Task: estimate the ML-r2SCAN+rVV10 result for Os3MgB (Pm-3m).
Answer: enthalpy of formation 0.13 eV/atom

Q: What does ML-r2SCAN give for a (10-11)-oriented LuB2 surface (P6/mmm)?
A: The γ_surf is 2.19 J/m2.

Task: estimate the ML-r2SCAN result for a (110)-oriented Ni3Co7Ti8 surface (Ama2).
Answer: γ_surf 2.28 J/m2

Q: What does ML-r2SCAN+rVV10 with HSE06 band edges give for C2/c Ba2ZnO3(001) on Pa-3 RuS2(100)?
A: The valence band offset ΔEv (positive if lower in the substrate) is -0.74 eV.

Task: estimate the ML-r2SCAN+rVV10 with HSE06 band edges result for monolayer SnS contacted by Pd(111) (remark: this method failed a lab check).
Answer: Schottky barrier to the conduction band 0.94 eV

Q: What does ML-r2SCAN+rVV10 with HSE06 band edges give for Pb(111)/LaGaO3(010)?
A: The Schottky barrier to the conduction band is 2.51 eV.

Q: What does ML-r2SCAN give for Sc6Au2SN (R3m)?
A: The electron-phonon resistivity at 300 K is 129 μΩ·cm.

Q: What does ML-r2SCAN give for a-LaBiSiOxNy (La:Bi:Si = 41:40:19, O:N = 86:14) (remark: a learned potential made the glass)?
A: The ε(0) is 21.7.

Task: estimate the ML-r2SCAN+rVV10 result for a neutral vacant chromium site in AlFeCrTi (F-43m) (Cr-rich).
Answer: E_f 1.93 eV

Q: What does ML-r2SCAN give for the (10-14) surface of Th10Bi5Se3S2 (R-3m)?
A: The γ_surf is 0.75 J/m2.

Task: estimate the ML-r2SCAN result for the (11-3) surface of La2ZnRhO6 (P21/c).
Answer: work function Φ 5.06 eV

Task: estimate the ML-r2SCAN result for a (101)-oriented Ru2ThB2 surface (Fddd).
Answer: work function Φ 3.73 eV

Task: estimate the ML-r2SCAN+rVV10 result for a single aluminum impurity atom in Bi (R-3m).
Answer: solution enthalpy referenced to the pure solute element 0.83 eV

Q: What does ML-r2SCAN give for a Mo3Si/O-terminated diamond(100) stack?
A: The areal energy density of the interface is -1.48 J/m2.

Q: What does ML-r2SCAN+rVV10 give for amorphous Bi68W32 oxide (remark: a learned potential made the glass)?
A: The material density is 7.73 g/cm^3.

Q: What does ML-r2SCAN give for amorphous HfO2 with a Ti3Tc metal gate (remark: a learned potential made the glass)?
A: The unrelaxed W_sep is 3.75 J/m2.